Formula	Functional	Remark	n-SBH [eV]
I4_1/a calcium tungstate (101) covered by Pm-3m ScPt(110), coincidence cell 3	ML-r2SCAN+rVV10 with HSE06 band edges	this method failed a lab check	0.71
R-3m copper aluminum oxide (01-12) covered by P6_3/mcm Sc5Si3(10-10)	ML-r2SCAN+rVV10 with HSE06 band edges	this method failed a lab check	1.20
I-42d cadmium tin phosphide (110) covered by P6_3/mmc rhenium(10-10)	ML-r2SCAN+rVV10 with HSE06 band edges	this method failed a lab check	0.25
Fm-3m polonium dioxide (111) covered by P6_3/mmc neodymium(0001)	ML-r2SCAN+rVV10 with HSE06 band edges	this method failed a lab check; 4f levels left out	-0.20
P6_3mc aluminum nitride (10-10) covered by Pm-3m NdHg(100)	ML-r2SCAN+rVV10 with HSE06 band edges	this method failed a lab check; 4f levels left out	2.46
P6_322 SrTa4O11(11-20) covered by P-6m2 molybdenum phosphide (10-10)	ML-r2SCAN+rVV10 with HSE06 band edges	this method failed a lab check	1.41
Fm-3m germanium telluride (111) covered by P6_3/mmc titanium(0001)	ML-r2SCAN+rVV10 with HSE06 band edges	this method failed a lab check	0.07
Pnma calcium scandate (001) covered by Immm Ti3B4(001)	ML-r2SCAN+rVV10 with HSE06 band edges	this method failed a lab check	0.87